SrMg3Al10Cu2S20 (Fm-3) by ML-r2SCAN+rVV10 -> density 3.0 g/cm³